Machine-learning estimates, not calculations

Compound; Theory; Remark; Work of separation W_sep [J/m2]
P4/mmm TiAl(001) on P4/nmm CaHCl(001); ML-predicted r²SCAN+rVV10; this method failed a lab check: work of separation; 0.53
Pm-3m LaZn (111) covered by P6/mmm FeSn (0001); ML-predicted r²SCAN+rVV10; -; 2.74
Cmcm VB(001) on Fm-3m NbN(100); ML-predicted r²SCAN+rVV10; -; 3.6
I4/mmm Pa(110) on Pm-3m PrCd(111); ML-predicted r²SCAN+rVV10; -; 2.59
Immm K2PtS2 (011) covered by Pnma NiGe (001); ML-predicted r²SCAN+rVV10; this method failed a lab check: work of separation; 0.7
P63/mmc Ti2InN (0001) covered by I4/mmm MoSi2 (101); ML-predicted r²SCAN+rVV10; -; 4.38
Fm-3m Al (111) covered by Pm-3m TbHg (100); ML-predicted r²SCAN+rVV10; -; 2.3
Cmcm ZrSi2(001) on Fd-3m Ge(111); ML-predicted r²SCAN+rVV10; this method failed a lab check: work of separation; 1.85
R-3m Pt2Te3(0001) on Cmcm YGe3(010); ML-predicted r²SCAN+rVV10; -; 1.49
P213 CoSi (100) covered by Pm-3m TiRu (100); ML-predicted r²SCAN+rVV10; -; 4.57
Pnma SrHfO3 (010) covered by Fm-3m GeTe (100); ML-predicted r²SCAN+rVV10; -; 0.94
P63/m AcCl3 (10-10) covered by P42/mnm CoGa3 (111); ML-predicted r²SCAN+rVV10; this method failed a lab check: work of separation; 0.4
P42/mnm RuO2 (110) covered by P42/mnm CrO2 (100); ML-predicted r²SCAN+rVV10; -; 1.79
P6/mmm NbB2 (11-20) covered by I41/amd Sn (100); ML-predicted r²SCAN+rVV10; -; 1.92
P63/mmc Tl(10-10) on P4/n SrBr2(110); ML-predicted r²SCAN+rVV10; this method failed a lab check: work of separation; 0.27
F-43m BP (110) covered by P3121 IrGe4 (10-11); ML-predicted r²SCAN+rVV10; this method failed a lab check: work of separation; 1.77
F-43m BeSe(100) on P-4m2 AlGaAs2(001) [zincblende (100)]; ML-predicted r²SCAN+rVV10; -; 0.9
P6/mmm YCu5(10-10) on Pnma BaCu2S2(100); ML-predicted r²SCAN+rVV10; this method failed a lab check: work of separation; 2.92
Pmmn RuB2(100) on Pnma PbCl2(101); ML-predicted r²SCAN+rVV10; this method failed a lab check: work of separation; 0.86
R-3 MnTiO3 (0001) covered by Fm-3m Pt (100); ML-predicted r²SCAN+rVV10; this method failed a lab check: work of separation; 1.32
Pm-3m HoRh(111) on F-43m InSb(111)B; ML-predicted r²SCAN+rVV10; this method failed a lab check: work of separation; 2.68
P-4m2 InGaP2(001) [zincblende (100)] on R-3m CuInO2(01-12); ML-predicted r²SCAN+rVV10; -; 0.71
Cmcm LaRh (001) covered by P6/mmm HfB2 (11-20); ML-predicted r²SCAN+rVV10; -; 3.27
Fm-3m Ir(111) on I4/mmm Ca4Bi2O(001); ML-predicted r²SCAN+rVV10; this method failed a lab check: work of separation; 1.98
Pnma NiSi (111) covered by I4/mmm ZrH2 (101); ML-predicted r²SCAN+rVV10; -; 2.81
Fddd TiGe2 (111) covered by Fm-3m Cu (111); ML-predicted r²SCAN+rVV10; -; 2.18
Fm-3m SrTe (100) covered by Fm-3m Al (111); ML-predicted r²SCAN+rVV10; this method failed a lab check: work of separation; 0.48
Fm-3m MgO (100) covered by R-3m RbTbSe2 (0001); ML-predicted r²SCAN+rVV10; -; 0.2
Fm-3m Pt(111) on P42/mnm ZnF2(100); ML-predicted r²SCAN+rVV10; this method failed a lab check: work of separation; 0.54
I-42d CuInS2 (101) covered by Pm-3n Mo3Si (110); ML-predicted r²SCAN+rVV10; this method failed a lab check: work of separation; 3
Pm-3m MgAu(100) on Cmc21 Rb2Se3(110); ML-predicted r²SCAN+rVV10; this method failed a lab check: work of separation; 1.44
Sb (0001) bonded to Mo2C (110) (ζ-Fe2N type); ML-predicted r²SCAN+rVV10; this method has passed no lab check, and failed one on pairs that react; 2.25